Values estimated by a neural network for possibly hypothetical materials (not first-principles results).

Task: estimate the ML-HSE06+SOC result for the ZnMgSe (Zn content 75%)/In0.1875Al0.3125Ga0.5As interface, coherently strained to (001)-oriented GaAs (remark: this method failed a lab check).
Answer: conduction band offset ΔEc (positive if lower in Zn0.75Mg0.25Se) 0.04 eV

Task: estimate the ML-r²SCAN result for CaTaGa3 in Pm-3m.
Answer: estimated VBM–CBM gap 0.00 eV

Q: What does ML-r2SCAN with hybrid band edges give for Ge0.9Er0.1O1.95/InGaP2 (remark: a learned potential made the glass; this method failed a lab check; 4f levels left out)?
A: The electron tunneling barrier is 0.91 eV.

Q: What does ML-r²SCAN give for NaInS2 in R-3m?
A: The mean κ_lat at 300 K with no phonon–isotope scattering (r2SCAN phonon BTE) is 3.03 W/mK.